Estimates, from a fitted model

# ML-estimated shear modulus μ [GPa]; ML-estimated enthalpy of formation ΔH_f [eV/atom]; ML-estimated linear thermal expansivity [10⁻⁶/K]; ML-estimated bulk modulus K [GPa]
SrMgC2O6 is 40.4, -2.43, 15.6, 83
Al0.8Co6.12Ni0.2W0.88 is 104, -0.11, 10.6, 216
GaHoB2O6 is 86, -2.98, 6.5, 176
Al2YC2 (space group P4/mbm) is 111, -0.55, 8.7, 138
Cr2VTaO8 is 84, -2.59, 5.5, 127
ordered Rb0.5Li0.5Cl is 10.1, -2.19, 39.6, 20.3
AlTb3C is 59, -0.51, 8.3, 82
Y8Hf3Ge7C2 is 62, -0.88, 10.3, 98
EuCo1.2Ni0.8As2 is 38.8, -0.73, 15.9, 54
AlV2Ge is 79, -0.33, 10.5, 143
WCoSb5 is 54, -0.02, 10.8, 100
AlBPd is 63, -0.43, 10.1, 170
Cs0.2Rb0.8Br is 6.8, -2.04, 40.5, 14.2
EuGe2 is 28.4, -0.62, 15.8, 54
Al17Mn6Yb3 is 67, -0.33, 15.5, 98
Sn2Nd2S7 is 32.9, -1.40, 12.3, 73